Estimates, from a fitted model

ML-estimated Vickers hardness H_V [GPa]
Li2LuP5O15 = 5.2
ErCl6 = 0.72
Fe0.84Ni0.16As = 8
Mo23C6 = 11
EuGdCuTe3 = 1.6
F0.12Tl3.88PbTe3 = 1.0
FeCuCr = 2.6
ZnNi2Se3 = 2.4
Zr2SeB = 9
Y2InS = 2.3
AsH6IO4 = 0.8
Bi1.67As0.33Pt = 4.9
Ag2ScB2 = 6.2
Ca3As2 = 2.7
BSi2 = 16
ScSi6 = 8
Nb0.99Rh0.01 = 1.0
Mo10Al = 6.7
Ti0.41Al0.59N = 24
TmHfNb = 2.0
cubic In2Ir (space group Fd-3m) = 4.5